Estimates from a network trained on simulations (not simulated directly):

When the a-HfO$_{2}$–TiHf interface is calculated with ML-DFT-r2SCAN (remark: a learned potential made the glass; this method failed a lab check), the Φ$_{m}$,eff is 3.55 eV.